Surrogate-model predictions

tetragonal ZrO2, interstitially diffusing Sc with charge +3 by ML-predicted HSE06 -> rate-limiting migration barrier 2.39 eV
CaF2 (space group Fm-3m), migration of interstitial Pt, fluorite-type, charge +2 by surrogate r2SCAN -> migration barrier 2.17 eV
SiC (space group F-43m), Li migration by the vacancy mechanism, 3C, on Si's site, paired with a vacancy of Si, charge +1 by estimated r2SCAN -> migration barrier 4.62 eV
YOF, C on interstitial sites carrying total charge 0, rhombohedral by estimated HSE06 -> migration barrier 1.69 eV